{"compound": "Cs3 F6 Gd1(110) slab", "space_group": "I4/m, No. 87", "system": "from the bulk band edges", "method": "ML-HSE", "conduction band minimum below the vacuum level [eV]": 0.0}
{"compound": "In2 Ni2 O5(0001) slab", "space_group": "P-3m1, No. 164", "system": "from the bulk band edges", "method": "ML-r²SCAN+U", "conduction band minimum below the vacuum level [eV]": 4.7}
{"compound": "Al1 Li1 S1 Se1(100) slab", "space_group": "Amm2, No. 38", "system": "from the bulk band edges", "method": "ML-HSE", "conduction band minimum below the vacuum level [eV]": 2.8}
{"compound": "Ba2 H4 Pd1(10-1) slab", "space_group": "P2_1/m, No. 11", "system": "from the bulk band edges", "method": "ML-r²SCAN+rVV10", "conduction band minimum below the vacuum level [eV]": 1.4}